# Neural-network predictions for materials that may not exist (not simulated directly)

Calculations on Pt4Ge3Sb2Te3 (001) (#2) with ML-r2SCAN+rVV10 yield a surface energy of 1.0 J/m².

Calculations on YInS2 (10-14) (#166) with ML-r²SCAN yield a surface energy of 0.3 J/m².

With ML-r2SCAN+rVV10, we obtain for ZrCu2As2 (0001) (#194) a surface energy of 0.8 J/m².

With ML-r2SCAN+rVV10, we obtain for Co2GeTe5 (0001) (#194) a surface energy of 0.2 J/m².